Estimates, from a fitted model

For each compound: ML-estimated band gap [eV]; ML-estimated Debye characteristic temperature [kelvin]; ML-estimated heat conductivity [W/m·K]; ML-estimated volume per atom [Å³/atom]
Hf₄Zn₈O₁₅ is 4.18 420 5.5 11.83
Rb₅Mn₃Cl₁₁ is 5.05 213 1.13 28.6
Na3Li3Si2Ag16S15 is 1.94 199 0.297 20.0
Sr₀.₁Ca₀.₉O is 6.54 601 8.7 14.22
RbLaSnS₄ is 2.81 193 0.93 28.8
Ag₀.₀₄Pb₀.₉₆Se is 0.27 163 1.40 28.6
ZnO₀.₈S₀.₂ is 2.90 394 11.1 13.46
GaGeP₃ is 1.25 385 5.5 19.42
Mg₃In₆P₂Se₃S₁₂ is 2.36 228 1.03 23.7
K₂MoF₆ is 2.41 279 2.11 15.68
Ba3Cr2TeO5 is 1.32 310 1.76 17.72
BaHfSe₂.₆S₀.₄ is 1.52 218 0.90 27.3
CaI₀.₀₈S₀.₉₂O₄ is 6.48 426 3.98 13.04
TlBiS3 is 1.06 167 0.68 25.6
Cs₂PtN₄O₁₂ (P2₁/c, monoclinic) is 2.82 193 1.22 15.71
Li₀.₉₅Zn₀.₀₅Ge₁.₉₈Ga₀.₀₂N₃ is 3.82 634 18.5 11.25